# Values estimated by a neural network for real and hypothetical materials

Calculations on the amorphous SiO2/HfO2 interface with 10.9×10¹⁴ cations per cm² (50% Sm, 50% Ca) added as an oxide layer with ML-DFT (r2SCAN) (remark: a learned potential made the glass; this method failed a lab check; the HfO2 is largely crystalline) yield a ΔVt of -0.729 V. With ML-r2SCAN with HSE06's shift, we obtain for amorphous Te13W14Se73 (remark: a learned potential made the glass; this method failed a lab check) a predicted Eg (Tauc) of 1.28 eV. Calculations on Ge12H6N4O2S (space group I4mm) with ML-hybrid DFT (HSE06) yield a predicted bandgap energy of 1.61 eV. Calculations on AlxGa1−xSb (x = 0.4375)/Al0.625Ga0.375As0.25Sb0.75 (substrate: In0.625Al0.375As(001)) with ML-HSE06+SOC (remark: this method failed a lab check) yield a valence-band edge of the first layer above that of the second layer of 0.30 eV. Calculations on the 4H-SiC–Hf0.6La0.4O1.8 interface with ML-r2SCAN with hybrid band edges (remark: a learned potential made the glass; this method failed a lab check) yield a conduction-band edge of the insulator above that of the semiconductor of 0.61 eV. With ML-r2SCAN+rVV10, we obtain for ZnPtC4N4 (space group Cmcm) a predicted bandgap energy of 4.03 eV. With ML-DFT (r2SCAN), we obtain for the (11-24) facet of VNi2Ge (space group P63/mmc) a surface energy γ of 2.06 J m-2. Calculations on MnTl2SeO6 (space group P-31c) with ML-r2SCAN+U+rVV10 yield a conduction-band effective mass of 1.43 m_0.